Properties predicted by machine learning for real and hypothetical materials

ErSi on Ga2AsSb(001) | ML-r2SCAN | interfacial energy per unit area (γ$_{int}$): -0.1 J/m²
largely disordered Au$_3$Ta/amorphous Al$_2$O$_3$ gate stack | ML-r2SCAN (remark: a learned potential made the glass; this method failed a lab check) | effective work function: 4.6 eV
glassy Sn$_{22.3}$Ge$_{8.8}$In$_{2.7}$O$_{66.2}$ | ML-r2SCAN+rVV10 (remark: a learned potential made the glass) | mass density: 6.0 g/cm^3
La$_2$MgMnHg$_3$ [C2/m] | ML-r2SCAN | bulk modulus B: 55 GPa